Machine-learning estimates for possibly hypothetical materials (not calculations)

[ML-r2SCAN+rVV10] ordered Zn₀.₂₅Cd₀.₇₅Te (space group No. 121), Cd–Zn antisite pair, charge: 0: defect formation energy E_form of a closely spaced antisite pair = 0.0 eV
[ML-DFT-r2SCAN] HfSn (space group No. 62), Sn–Hf antisite pair, charge: 0: defect formation energy E_form of a closely spaced antisite pair = 3.2 eV
[ML-DFT-r2SCAN] Hf₅CuPb₃ (space group No. 193), Cu–Pb antisite pair, charge: 0: defect formation energy E_form of a closely spaced antisite pair = 1.2 eV
[ML-DFT-r2SCAN] TaFeCoZn (space group No. 216), Zn–Co antisite pair, charge: 0: defect formation energy E_form of a closely spaced antisite pair = 0.3 eV
[ML-r2SCAN+rVV10] ordered GaAs₀.₅P₀.₅ (space group No. 115), As–Ga antisite pair, charge: 0: defect formation energy E_form of a closely spaced antisite pair = 2.8 eV
[ML-DFT-r2SCAN] YVO₄ (yttrium orthovanadate) (space group No. 88), Y–V antisite pair, charge: 0: defect formation energy E_form of a closely spaced antisite pair = 4.7 eV
[ML-DFT-r2SCAN] Cs₂Si₃Ag₄O₉ (space group No. 2), Ag–Si antisite pair, charge: 0: defect formation energy E_form of a closely spaced antisite pair = 4.0 eV
[ML-r2SCAN+U] La2BeMnO6 (space group R-3), Be and Mn on each other's sites, charge: 0: defect formation energy E_form of a closely spaced antisite pair = 1.7 eV